Machine-learning estimates, not calculations

With estimated r2SCAN+rVV10, we obtain for Fd-3m Ge(100) on I-42m Cu2CdSnTe4(001) a work of separation W_sep of 0.98 J/m². With estimated r2SCAN+rVV10, we obtain for VIr₃(111) (Pm3̄m) grown on Mg(0001) (P6₃/mmc) a work of separation W_sep of 3.28 J/m². Calculations on Im-3m Nb(100) on P-31c Ti6O(10-10) with estimated r2SCAN+rVV10 yield a work of separation W_sep of 3.98 J/m². Calculations on InSe(0001) (R3m) grown on SrF₂(111) (Fm3̄m) with estimated r2SCAN+rVV10 yield a work of separation W_sep of 0.31 J/m². With estimated r2SCAN+rVV10, we obtain for HfB₁₂(100) (Fm3̄m) grown on HfZrO₄(001) (P1̄) [baddeleyite (001)] (remark: this method failed a lab check: work of separation) a work of separation W_sep of 2.5 J/m². Calculations on NbAs(001) (I4₁md) grown on Ag(100) (Fm3̄m) with estimated r2SCAN+rVV10 yield a work of separation W_sep of 2.72 J/m². With estimated r2SCAN+rVV10, we obtain for the CuPd(110)–TiO2-terminated BaTiO₃(001) (cubic perovskite structure) interface (remark: this method failed a lab check: a work of adhesion's change between two substrates) a work of separation W_sep of 1.42 J/m². With estimated r2SCAN+rVV10, we obtain for Ta(100) (Im3̄m) grown on NiAl(110) (Pm3̄m) a work of separation W_sep of 3.68 J/m². Calculations on Zn(0001) on Mo2N(001) (anti-anatase structure) with estimated r2SCAN+rVV10 (remark: this method has passed no lab check, and failed one on pairs that react) yield a work of separation W_sep of 2.27 J/m². Calculations on Zr₂Se(100) (Pnnm) grown on Cu₆Sn₅(001) (C2/c) with estimated r2SCAN+rVV10 yield a work of separation W_sep of 1.74 J/m². With estimated r2SCAN+rVV10, we obtain for Mo₂N(101) (I4₁/amd) grown on NiAs(101̄0) (P6₃/mmc) a work of separation W_sep of 3.67 J/m². With estimated r2SCAN+rVV10, we obtain for Mo₂C(010) (Pbcn) grown on CaMgC₂O₆(101̄4) (R3̄) (remark: this method failed a lab check: work of separation) a work of separation W_sep of 1.21 J/m². Calculations on WP₂(010) (Cmc2₁) grown on NiSb(101̄0) (P6₃/mmc) with estimated r2SCAN+rVV10 yield a work of separation W_sep of 1.76 J/m². Calculations on Cu₆Sn₅(100) (C2/c) grown on BeS(110) (F4̄3m) with estimated r2SCAN+rVV10 (remark: this method failed a lab check: work of separation) yield a work of separation W_sep of 0.57 J/m². Calculations on Cu₂SnTe₃(010) (Imm2) grown on Cu(111) (Fm3̄m) with estimated r2SCAN+rVV10 yield a work of separation W_sep of 1.35 J/m². With estimated r2SCAN+rVV10, we obtain for YSi₂(001) (I4₁/amd) grown on BiCuS₂(001) (Pnma) (remark: this method failed a lab check: work of separation) a work of separation W_sep of 0.89 J/m². With estimated r2SCAN+rVV10, we obtain for P63/mmc Hf(0001) on R-3m GeSb2Te4(0001) (remark: this method failed a lab check: work of separation) a work of separation W_sep of 1.88 J/m². With estimated r2SCAN+rVV10, we obtain for TiAlN₂(001) (P4/mmm) [rock salt (100)] grown on Li₂Se(111) (Fm3̄m) (remark: this method failed a lab check: work of separation) a work of separation W_sep of 0.7 J/m². Calculations on I4/mmm TiH2(101) on Fd-3m LaRu2(100) with estimated r2SCAN+rVV10 yield a work of separation W_sep of 2.77 J/m². With estimated r2SCAN+rVV10, we obtain for Pm-3m CsAu(100) on Fd-3m Si(100) a work of separation W_sep of 1.51 J/m². Calculations on V₃B₂(100) (P4/mbm) grown on TiSb₂(110) (I4/mcm) with estimated r2SCAN+rVV10 yield a work of separation W_sep of 3.4 J/m². With estimated r2SCAN+rVV10, we obtain for SrF₂(111) (Fm3̄m) grown on GeSb₂Te₄(0001) (R3̄m) a work of separation W_sep of 0.27 J/m². Calculations on AlInP₂(001) (P4̄m2) [zincblende (100)] grown on KN₃(112) (I4/mcm) with estimated r2SCAN+rVV10 yield a work of separation W_sep of 0.54 J/m². With estimated r2SCAN+rVV10, we obtain for LiAlSi(110) (F4̄3m) grown on PbSe(110) (Fm3̄m) a work of separation W_sep of 1.09 J/m².